Estimates for ideal, clean interfaces

Compound & Method & Remark & Interfacial work of separation [J/m^2] \\
\hline
Si$_2$N$_2$O(100) [Cmc2$_1$] on Cu$_2$SiS$_3$(010) [Cc] & ML-estimated r2SCAN+rVV10 & - & 1.93 \\
P6/mmm AlB2(0001) on Pmc21 AlInN2(100) [wurtzite (11-20)] & ML-estimated r2SCAN+rVV10 & this method failed a lab check: work of separation & 2.49 \\
K(110)/YAlO$_3$(100) interface & ML-estimated r2SCAN+rVV10 & this method failed a lab check: a work of adhesion's change between two substrates & 0.57 \\
Ru$_7$B$_3$(0001) [P6$_3$mc] on LaSeF(0001) [P6$_3$/mmc] & ML-estimated r2SCAN+rVV10 & this method failed a lab check: work of separation & 1.34 \\
SiC(110) [F-43m] on LiRhO$_2$(10-14) [R-3m] & ML-estimated r2SCAN+rVV10 & - & 3.66 \\
TiGe$_2$(010) [Fddd] on Ti$_2$GaN(0001) [P6$_3$/mmc] & ML-estimated r2SCAN+rVV10 & - & 4.16 \\
Bi$_4$Se$_3$(0001) [R-3m] on Nb$_4$AlC$_3$(0001) [P6$_3$/mmc] & ML-estimated r2SCAN+rVV10 & - & 2.61 \\
TiSi(001) [Pnma] on MgAg(100) [Pm-3m] & ML-estimated r2SCAN+rVV10 & - & 2.14 \\
TaB(010) [Cmcm] on GaO$_2$H(100) [Pnma] & ML-estimated r2SCAN+rVV10 & this method failed a lab check: work of separation & 2.51 \\
Fm-3m Pb(110) on Ia-3 In2O3(100) & ML-estimated r2SCAN+rVV10 & this method failed a lab check: work of separation & 1.75 \\
CoSi(100) [P2$_1$3] on MgGeAs$_2$(001) [I-42d] & ML-estimated r2SCAN+rVV10 & this method failed a lab check: work of separation & 2.05 \\
Fdd2 PtF4(100) on R3m MoS2(0001) & ML-estimated r2SCAN+rVV10 & - & 0.49 \\
Co$_2$AlSi$_2$(0001) [P-3m1] on Ti$_2$AlN(0001) [P6$_3$/mmc] & ML-estimated r2SCAN+rVV10 & - & 4.49 \\
Au(100) [Fm-3m] on NbGe$_2$(10-11) [P6$_2$22] & ML-estimated r2SCAN+rVV10 & - & 2.55 \\
Na$_3$OCl(110) [Pm-3m] on Ga$_2$Se$_3$(010) [Cc] & ML-estimated r2SCAN+rVV10 & - & 1.01 \\
HfTe$_2$(0001) [P-3m1] on Ag$_2$BaS$_2$(0001) [P-3m1] & ML-estimated r2SCAN+rVV10 & this method failed a lab check: work of separation & 0.53 \\